Machine-learning estimates, not calculations

monoclinic ZrO2, Cd atom occupying a Zr site next to a Sr_Zr substitution
functional: surrogate HSE06
remark: shallow levels aren't counted
(-2/-4) level measured from the valence band maximum: 2.13 eV

hexagonal La2O3, titanium replacing a lanthanum atom beside tantalum in place of one lanthanum atom
functional: ML-HSE06
fixed-charge binding energy (q = 0): 0.48 eV

HfO2 (Pca21), Be at a Hf site next to F replacing an O atom
functional: surrogate HSE06
binding energy of the pair in charge state +2: 0.53 eV

cubic BAs (F-43m), vacancy of As next to interstitial vanadium (V, which isn't a vacancy)
functional: ML-predicted hybrid DFT (HSE06)
remark: shallow levels aren't counted
transition level above valence band (+1/0): 0.36 eV

germanium, Li_i interstitial beside a Li_i interstitial
functional: estimated HSE06
binding energy for E_F pinned at mid-gap: -0.24 eV

wurtzite ZnO, S on the O site beside K at a Zn site
functional: estimated HSE06
binding energy associated with K_Zn(-1) + S_O(0) → K_Zn–S_O(-1): -0.1 eV

rock-salt MgO, Fe in place of one Mg atom next to N substituting for O
functional: estimated HSE06
remark: shallow levels aren't counted
E(+3/+2) − E_VBM: 0.07 eV

tungstenite (WS2) (#194), Br-for-S substitution next to an interstitial vanadium atom
functional: ML-estimated HSE06 hybrid DFT
binding energy Eb (Br_S• + vanadium_i′ -> (Br_S-vanadium_i)×, positive = bound): 0.63 eV

bixbyite In2O3, single Si atom replacing In paired with a single Ni interstitial at nearest-neighbour distance
functional: surrogate HSE06
remark: shallow levels aren't counted
ε(+2/+1) − E_V: 2.03 eV

Al2O3 (C2/m), I on interstitial sites, q = +1, θ-phase
functional: estimated HSE06
hopping barrier for long-range diffusion: 0.41 eV

wurtzite GaN, La substituting for Ga paired with the Cd_Ga substitutional defect at nearest-neighbour distance
functional: ML-predicted HSE06
remark: shallow levels aren't counted
ε(+1/0) referenced to the valence band edge: 0.1 eV

cuprite Cu2O, magnesium replacing a copper atom paired with tellurium substituting for oxygen
functional: estimated HSE06
neutral-state association energy: 0.31 eV